Machine-learning estimates, not calculations

crystal & method & remark & work per unit area to separate the interface into two free surfaces [J/m2] \\
\hline
Mo5Ge3 (110)/Pt (110) stack & ML-estimated r²SCAN+rVV10 & - & 4.46 \\
P63/mmc Hf(0001) on Fd-3m Si(110) & ML-estimated r²SCAN+rVV10 & this method failed a lab check: work of separation & 3.68 \\
hexagonal NbN (10-11)/BaSiN2 (010) stack & ML-estimated r²SCAN+rVV10 & this method failed a lab check: work of separation & 0.53 \\
C2/m Ni3Sn4(100) on I4/mcm Co2B(101) & ML-estimated r²SCAN+rVV10 & - & 3.6 \\
Mg (0001)/CuAlSe2 (101) stack & ML-estimated r²SCAN+rVV10 & this method failed a lab check: work of separation & 0.78 \\
Mo5Ge3 (110)/Ho (0001) stack & ML-estimated r²SCAN+rVV10 & - & 3.54 \\
CuAlSe2 (101)/Bi2O2Se (101) stack & ML-estimated r²SCAN+rVV10 & - & 0.59 \\
YCuS2 (100)/PbTe (111) stack & ML-estimated r²SCAN+rVV10 & - & 0.37 \\
R-3m Ba2PCl(10-14) on R-3m AgScO2(01-12) & ML-estimated r²SCAN+rVV10 & - & 0.89 \\
Pbcn W2C(111) on P4/nmm HfSiS(001) & ML-estimated r²SCAN+rVV10 & - & 2.02 \\
InGaSb2 (001) [zincblende (100)]/cubic PbTiO3 (100) stack & ML-estimated r²SCAN+rVV10 & - & 0.78 \\
SrRuO3 (100)/BiAlO3 (11-20) stack & ML-estimated r²SCAN+rVV10 & this method failed a lab check: work of separation & 3.44 \\